Surrogate-model predictions

Calculations on P63/mmc Ti3Al(0001) on Pm-3m ScAl3(100) with ML-r2SCAN+rVV10 yield a work of separation of 3.5 J/m².
Calculations on face-centered cubic Al(111)/rhombohedral AlF3(0001) with ML-r2SCAN+rVV10 (remark: this method failed a lab check: work of separation) yield a work of separation of 0.27 J/m².
With ML-r2SCAN+rVV10, we obtain for orthorhombic LaRh(111)/skutterudite IrAs3(110) (remark: this method failed a lab check: work of separation) a work of separation of 2.5 J/m².
With ML-r2SCAN+rVV10, we obtain for tetragonal Ti2N(110)/orthorhombic Ta5B6(010) a work of separation of 4.97 J/m².
With ML-r2SCAN+rVV10, we obtain for cubic Cu3Au(111)/matlockite-type CaHBr(001) (remark: this method failed a lab check: work of separation) a work of separation of 0.33 J/m².
Calculations on Sc(0001)/Ni2B(112) (CuAl2 structure) with ML-r2SCAN+rVV10 (remark: this method has passed no lab check, and failed one on pairs that react) yield a work of separation of 4.26 J/m².
Calculations on chalcopyrite-type CuPN2(101)/hexagonal BeO(11-20) with ML-r2SCAN+rVV10 yield a work of separation of 0.95 J/m².
With ML-r2SCAN+rVV10, we obtain for trigonal Cs2PtC2(10-10)/cubic SiGe(110) a work of separation of 0.49 J/m².
With ML-r2SCAN+rVV10, we obtain for trigonal SiO2(01-11)/trigonal La2O3(0001) a work of separation of 2.7 J/m².
Calculations on F-43m NiMnSb(110) on P3121 GaAsO4(01-12) with ML-r2SCAN+rVV10 (remark: this method failed a lab check: work of separation) yield a work of separation of 1.36 J/m².
Calculations on Fm-3m Al(111) on P3121 GeO2(10-10) with ML-r2SCAN+rVV10 (remark: this method failed a lab check: work of separation) yield a work of separation of 2.57 J/m².
With ML-r2SCAN+rVV10, we obtain for cubic LaZn(100)/half-Heusler TmNiSb(110) (remark: this method failed a lab check: work of separation) a work of separation of 2.21 J/m².
With ML-r2SCAN+rVV10, we obtain for hexagonal Nb2GaC(0001)/hexagonal CdSe(10-10) (remark: this method failed a lab check: work of separation) a work of separation of 2.22 J/m².
Calculations on orthorhombic SrSi6N8(100)/marcasite-type OsSb2(101) with ML-r2SCAN+rVV10 yield a work of separation of 1.79 J/m².
Calculations on A15 W(100)/trigonal CaMg2N2(10-11) with ML-r2SCAN+rVV10 (remark: this method failed a lab check: work of separation) yield a work of separation of 2.54 J/m².
Calculations on rhombohedral Ba2NF(10-14)/hexagonal SrP(10-10) with ML-r2SCAN+rVV10 yield a work of separation of 1.01 J/m².
With ML-r2SCAN+rVV10, we obtain for Fm-3m NdSe(100) on P4/mmm MnPd(110) a work of separation of 1.87 J/m².
With ML-r2SCAN+rVV10, we obtain for Fd-3m TiW(111) [bcc (111)] on P63/mmc Ru(0001) a work of separation of 5.08 J/m².
With ML-r2SCAN+rVV10, we obtain for Pnma SrRuO3(010) on I4/mcm Ta2Ni(211) a work of separation of 5.34 J/m².
Calculations on Sr(111)/NbC(001) (rock salt structure) with ML-r2SCAN+rVV10 (remark: this method has passed no lab check, and failed one on pairs that react) yield a work of separation of 1.44 J/m².
With ML-r2SCAN+rVV10, we obtain for L12 ThRh3(100)/hexagonal WN(10-12) a work of separation of 5.68 J/m².
Calculations on B1 TbTe(100)/tetragonal TaAs(001) with ML-r2SCAN+rVV10 yield a work of separation of 1.84 J/m².
Calculations on cubic LuRh2(111)/face-centered cubic Au(111) with ML-r2SCAN+rVV10 yield a work of separation of 3.3 J/m².
With ML-r2SCAN+rVV10, we obtain for Pnnm CuSe2(010) on Im-3m Mo(110) a work of separation of 3.41 J/m².
With ML-r2SCAN+rVV10, we obtain for cubic NiAl(110)/hexagonal YGa2(0001) a work of separation of 2.69 J/m².
Calculations on rhombohedral MoS2(0001)/rhombohedral ZnSnF6(01-12) with ML-r2SCAN+rVV10 yield a work of separation of 0.21 J/m².
Calculations on cubic CaS(100)/orthorhombic CaNb2O4(100) with ML-r2SCAN+rVV10 yield a work of separation of 0.77 J/m².
Calculations on Cmcm BaPd(010) on R-3m As(0001) with ML-r2SCAN+rVV10 yield a work of separation of 0.8 J/m².
With ML-r2SCAN+rVV10, we obtain for P21/m HfSe3(001) on Ibam SiS2(110) a work of separation of 0.19 J/m².
With ML-r2SCAN+rVV10, we obtain for tetragonal TiAl3(101)/monoclinic SrBi2O4(100) (remark: this method failed a lab check: work of separation) a work of separation of 1.05 J/m².
Calculations on Pmmn Cu3Al(001) on Fddd TiSi2(010) with ML-r2SCAN+rVV10 yield a work of separation of 2.69 J/m².
With ML-r2SCAN+rVV10, we obtain for B1 HoS(100)/monoclinic AlNbO4(20-1) (remark: this method failed a lab check: work of separation) a work of separation of 0.87 J/m².